Estimates for ideal, clean interfaces

formula & theory & remark & work of separation [J/m²] \\
\hline
TaB(111) (Cmcm) deposited on LaYO$_3$(110) (Pnma) & ML-predicted r2SCAN+rVV10 & this method failed a lab check: work of separation & 1.76 \\
Ti(10$\bar{1}$0) (P6$_3$/mmc) deposited on NiSi$_2$(110) (Fm$\bar{3}$m) & ML-predicted r2SCAN+rVV10 & - & 3.84 \\
TbZn(110) (Pm$\bar{3}$m) deposited on CoSn$_2$(101) (I4/mcm) & ML-predicted r2SCAN+rVV10 & - & 2.08 \\
Fd-3m LaNi2(100) on Pnna GeAsSe(001) & ML-predicted r2SCAN+rVV10 & this method failed a lab check: work of separation & 2.1 \\
Nb(110) on Si2N2O(010) (sinoite structure) & ML-predicted r2SCAN+rVV10 & this method failed its lab check & 2.79 \\
GaSe(0001) (P$\bar{6}$m2) deposited on Na$_2$HgO$_2$(001) (I4/mmm) & ML-predicted r2SCAN+rVV10 & - & 0.24 \\
GaP(100) (F$\bar{4}$3m) deposited on Ta$_2$O$_5$(110) (C2/c) & ML-predicted r2SCAN+rVV10 & - & 0.95 \\
TiO$_2$(100) (P4$_2$/mnm) deposited on NaHF$_2$(01$\bar{1}$2) (R$\bar{3}$m) & ML-predicted r2SCAN+rVV10 & - & 0.5 \\
Ce(111) bonded to YVO$_4$(110) (zircon structure) & ML-predicted r2SCAN+rVV10 & this method failed a lab check: a work of adhesion's change between two substrates & 1.92 \\
Fd-3m La2Zr2O7(110) on F-43m ScNiBi(110) & ML-predicted r2SCAN+rVV10 & - & 0.82 \\
NbTe$_4$(111) (P4/mcc) deposited on BaCl$_2$(001) (Pnma) & ML-predicted r2SCAN+rVV10 & this method failed a lab check: work of separation & 0.3 \\
Ag(111) (Fm$\bar{3}$m) deposited on VRh$_3$(100) (Pm$\bar{3}$m) & ML-predicted r2SCAN+rVV10 & - & 3.3 \\